Rough figures, taken from calculations and perturbed at random

compound	space group	system	method	remark	result
m-zirconia	-	Ta_Zr–Ga_Zr	approximate HSE06	-	complex binding energy ((Ga_Zr-Ta_Zr)⁰ from Ga_Zr⁻¹ + Ta_Zr⁺¹, energy released on pairing) 0.63 eV
zinc-blende cadmium telluride	F-43m	Cl_Te–Cl_Te	approximate HSE06	-	complex binding energy ((Cl_Te-Cl_Te)⁺² from Cl_Te⁺¹ + Cl_Te⁺¹, energy released on pairing) -0.27 eV
diamond cubic silicon	-	Se_Si–S_Si	approximate HSE06	-	complex binding energy ((S_Si-Se_Si)⁰ from S_Si⁰ + Se_Si⁰, energy released on pairing) 1.39 eV
β-gallium oxide	C2/m	C_O–C_O	approximate HSE06	C_O–C_O(+4) may not be converged; the host may rearrange around C_O–C_O(+4)	complex binding energy ((C_O-C_O)⁺⁴ from C_O⁰ + C_O⁺⁴, energy released on pairing) 2.07 eV
fluorite calcium fluoride	-	Fᵢ–Va_Ca	approximate HSE06	-	complex binding energy ((Va_Ca-Fᵢ)⁻² from Va_Ca⁻² + Fᵢ⁰, energy released on pairing) 0.74 eV
zinc-blende gallium arsenide	-	Zn_Ga–B_Ga	approximate HSE06	-	complex binding energy (Fermi level at the valence band maximum, energy released on pairing) -0.26 eV
monoclinic InGaZnO₄ (IGZO)	P2/m	Si_Ga–Mg_Zn, alloy in an ordered configuration	approximate HSE06	-	complex binding energy (neutral pair from neutral constituents, energy released on pairing) 0.08 eV
alpha-quartz silica	-	Liᵢ–Mg_Si	approximate HSE06	the host may rearrange around Mg_Si(0)	complex binding energy ((Mg_Si-Liᵢ)⁺¹ from Mg_Si⁰ + Liᵢ⁺¹, energy released on pairing) 0.77 eV
bixbyite indium oxide	-	Zn_In–C_O	approximate HSE06	the host may rearrange around C_O(+4)	complex binding energy ((C_O-Zn_In)⁺³ from C_O⁺⁴ + Zn_In⁻¹, energy released on pairing) 2.51 eV
monoclinic hafnium oxide	P2₁/c	Sr_Hf–Nb_Hf	approximate HSE06	-	complex binding energy ((Nb_Hf-Sr_Hf)⁻¹ from Nb_Hf⁺¹ + Sr_Hf⁻², energy released on pairing) 0.19 eV
4H-silicon carbide	-	Va_C–Ti_Si	approximate HSE06	-	complex binding energy ((Ti_Si-Va_C)⁻² from Ti_Si⁰ + Va_C⁻², energy released on pairing) 3.06 eV
alpha-quartz GeO2	P3121	Hf on Ge's site next to a vacancy of O	approximate HSE06	-	complex binding energy (Fermi level at the host's own trapped hole's level, energy released on pairing) 0.71 eV
rutile TiO2	P42/mnm	F on O's site next to a vacancy of O	approximate HSE06	sensitive to the host's soft mode	complex binding energy (neutral pair from neutral constituents, energy released on pairing) -0.18 eV
beta-silicon nitride	-	P_Si–P_Si	approximate HSE06	-	complex binding energy (neutral pair from neutral constituents, energy released on pairing) 2.58 eV
cubic diamond (carbon)	-	O_C–Al_C	approximate HSE06	-	complex binding energy (neutral pair from neutral constituents, energy released on pairing) 5.52 eV
molybdenite (molybdenum disulfide)	P6₃/mmc	Hᵢ–F_S	approximate HSE06	-	complex binding energy (Fermi level at the conduction band minimum, energy released on pairing) 1.3 eV
wurtzite aluminum nitride	P6₃mc	O_N–Hf_Al	approximate HSE06	-	complex binding energy ((Hf_Al-O_N)⁻² from Hf_Al⁻¹ + O_N⁻¹, energy released on pairing) 1.44 eV
rutile tin dioxide	P4₂/mnm	Zn_Sn–In_Sn	approximate HSE06	the host may rearrange around In_Sn–Zn_Sn(0)	complex binding energy ((In_Sn-Zn_Sn)⁰ from In_Sn⁰ + Zn_Sn⁰, energy released on pairing) 1.45 eV
bixbyite yttrium oxide	-	Hᵢ–Ge_Y	approximate HSE06	-	complex binding energy (neutral pair from neutral constituents, energy released on pairing) 3.35 eV
wurtzite gallium nitride	P6₃mc	Va_N–C_N	approximate HSE06	-	complex binding energy ((C_N-Va_N)⁰ from C_N⁻¹ + Va_N⁺¹, energy released on pairing) 0.69 eV
MgO	Fm-3m	B on Mg's site next to Sc on Mg's site	approximate HSE06	-	complex binding energy ((B_Mg-Sc_Mg)⁻¹ from B_Mg⁻¹ + Sc_Mg⁰, energy released on pairing) 1.18 eV
hexagonal La2O3	P-3m1	Si on La's site next to interstitial H	approximate HSE06	-	complex binding energy ((Si_La-Hᵢ)⁰ from Si_La⁺¹ + Hᵢ⁻¹, energy released on pairing) 0.54 eV
zinc-blende ZnSe	F-43m	Cl on Se's site next to In on Zn's site	approximate HSE06	-	complex binding energy ((Cl_Se-In_Zn)⁰ from Cl_Se⁺¹ + In_Zn⁺¹ + 2 e⁻, energy released on pairing) 0.79 eV
Si2N2O	Cmc21	P on Si's site next to P on Si's site	approximate HSE06	-	complex binding energy ((P_Si-P_Si)⁺² from P_Si⁺¹ + P_Si⁺¹, energy released on pairing) -0.84 eV
monoclinic HfZrO₄ (HZO)	Pc	Si_Hf–Al_Zr, alloy in an ordered configuration	approximate HSE06	-	complex binding energy (neutral pair from neutral constituents, energy released on pairing) -0.02 eV
zircon-type hafnium silicate	-	Y_Hf–Ti_Hf	approximate HSE06	-	complex binding energy ((Ti_Hf-Y_Hf)⁰ from Ti_Hf⁰ + Y_Hf⁰, energy released on pairing) -0.17 eV